{"compound": "MgZnBeO3(001)", "space_group": "P21", "method": "ML-r²SCAN", "ionization potential [eV]": 6.31}